Read every value below as a machine-learned estimate of what the stated method would give, not as a calculation or measurement. Some random noise has been added.

Surrogate r2SCAN | the Ag(001)-on-C40-type TaSi2(11-21) interface carrying O at a coverage of 1/4 ML (remark: not checked against measurements) | work of separation (relaxed, with the impurity staying on whichever surface gives the lower energy) | 1.0 J/m²
Result for amorphous Al0.6Ti0.4O1.7 on Si(001) with Al on a host lattice site at the interface (remark: an idealized interface; a learned potential made the glass), surrogate r2SCAN level, solute segregation energy (energy with the dopant at its preferred interface site less that with it in the semiconductor): -1.00 eV.
The surrogate r2SCAN+rVV10 data give the work of separation after relaxation for Cr(110)/ZrN(110) (rock salt structure) with 3.4 Cl atoms per square nanometre between film and substrate (remark: this method has passed no lab check, and failed one on pairs that react) as 1.2 J/m².
For an interface holding Cl impurities at 4.9e14 cm⁻² between Bi(0001) and Ti-ended Ti2AlN(0001) (211 MAX structure) (remark: not checked against measurements), the surrogate r2SCAN relaxed separation work is 0.58 J/m2.
At the surrogate r2SCAN level, the bulk-to-interface segregation energy for the Bi_Si substitutional defect at the junction of Al and Si(110) (remark: an idealized interface) is -1.3 eV.
For a vacant site bordered by two Sb and one Sn in substitutional positions in silicon, surrogate HSE06 gives the total complex binding energy (summed formation energies of the neutral constituents minus that of the neutral cluster) as about 4.1 eV.
If you need the interfacial dopant segregation energy for an interstitial S atom at the Si(001) face beneath a layer of YPd3 (remark: an idealized interface), surrogate r2SCAN gives -2.2 eV.
Result for an interstitial O atom bound to a monovacancy with three Sb substituted in its first shell in germanium, surrogate HSE06 level, sequential binding energy (energy with which the preformed neutral cluster holds one further neutral interstitial): 0.9 eV.
Property: relaxed separation energy per unit area; system: Ni(001) on TaN(001) (rock salt structure) with Cr at an areal density of 12.5 nm^-2 where the two meet (remark: this method has passed no lab check, and failed one on pairs that react); surrogate r2SCAN+rVV10 value: about 4.04 J/m2.
Surrogate HSE06 | the nearest-neighbour pair of W on the Al sublattice and the Al monovacancy in AlAs | binding energy (separated minus paired, all defects neutral) | 1.11 eV
In this work, the binding energy (drop in energy from two distant neutral defects to one neutral pair) for Ba on the Ge sublattice directly beside interstitial Ni in Ge (Fd-3m) at the surrogate HSE06 level is 1.76 eV.
The segregation energy obtained with surrogate r2SCAN for an interstitial Sc atom in the interfacial region of V3Si/Ge(001) (remark: an idealized interface) is -2.35 eV.
Question: For the NiGa/SiGe(001) heterointerface hosting the As-on-Si substitution (remark: an idealized interface), what is the segregation energy (dopant energy at the best interface site minus that inside the semiconductor) in surrogate r2SCAN? Answer: about -0.5 eV.
The surrogate r2SCAN number for the segregation energy (energy change on moving the dopant from inside the semiconductor to its most stable interface site) of one Pt atom in an interstitial position at the interface of Si(110) with an overlayer of Nb3Ga2 (remark: an idealized interface) is -2.93 eV.
